Q: What does ML-DFT-r2SCAN give for orthorhombic Nb2BeGe in Amm2?
A: The electrical resistivity at 300 K is 22.7 μΩ-cm.

Q: What does ML-RPBE give for tetragonal Ag2BeGeTe4 (112) in I-4?
A: The N adsorption energy (RPBE) is 1.22 eV.